Estimates from a network trained on simulations for known or invented materials (not simulated directly):

Calculations on Al1 F1 O1 (#59) with ML-r2SCAN+U+rVV10 yield a hole mass of 1.79 m_e.

Calculations on K1 O12 P4 Sm1 (#130) with ML-r2SCAN yield a hole mass of 8.1 m_e.

With ML-r2SCAN+U, we obtain for YCr(TmO3)2 (R-3) a hole mass of 4.1 m_e.

Calculations on BaMn2O4 (P21/c) with ML-r2SCAN+U yield a hole mass of 10.1 m_e.

Calculations on Na2BaNi(VO4)2 (P-3m1) with ML-r2SCAN+U yield a hole mass of 3.4 m_e.

Calculations on Al1 O6 Te2 V1 (#2) with ML-r2SCAN+U yield a hole mass of 4.9 m_e.

Calculations on Ce1 Rb2 Se6 U1 (#225) with ML-r2SCAN+rVV10 yield a hole mass of 0.57 m_e.

Calculations on N1 O7 Ti1 V1 (#59) with ML-r2SCAN+rVV10 yield a hole mass of 3.6 m_e.

Calculations on CoBr2·2H2O (C2/m) with ML-r2SCAN+U yield a hole mass of 2.26 m_e.

Calculations on MgCdSb4 (P21) with ML-r2SCAN+rVV10 yield a hole mass of 0.52 m_e.

Calculations on Ba4 Bi3 O12 Sm1 (#4) with ML-r2SCAN yield a hole mass of 1.33 m_e.

Calculations on Br8 Cl6 Os1 S28 V7 (#6) with ML-r2SCAN+rVV10 yield a hole mass of 7.2 m_e.

With ML-r2SCAN, we obtain for ordered Cs0.5Na0.5SrB3S3O3 (#9) a hole mass of 3.8 m_e.

Calculations on F8 O1 V2 (#160) with ML-r2SCAN yield a hole mass of 17.5 m_e.

Calculations on Cl10 Hf1 W3 (#15) with ML-r2SCAN+rVV10 yield a hole mass of 10.3 m_e.

Calculations on CrH4C5Cl2O9 (#5) with ML-r2SCAN+rVV10 yield a hole mass of 12.2 m_e.